Within ML-r²SCAN, orthorhombic U-Au compound UAu<sub>3</sub> (space group Pmmn) is found to have a phonon-limited resistivity at 300 K of 53 μΩ cm.
the NaNbO<sub>3</sub>–NaTaO<sub>3</sub> heterointerface, (001) orientation, at the in-plane lattice constant of SrHf<sub>0.25</sub>Ti<sub>0.75</sub>O<sub>3</sub> was studied in an ML model of a dielectric-dependent hybrid + SOC (remark: this method failed a lab check), where its hole barrier from the first layer into the second equals 0.22 eV.
O-site N (NO) in trigonal scandium aluminum iridium oxide ScAlIrO<sub>6</sub> (space group P-31c) was studied in ML-HSE (remark: further charges may be stable), where its transition level above valence band (+1/0) equals 0.84 eV.
Within ML-r²SCAN, hexagonal scandium platinum aluminum germanide Sc<sub>3</sub>PtAl<sub>3</sub>Ge<sub>2</sub> (space group P-62m) is found to have a formation energy of -0.94 eV/atom.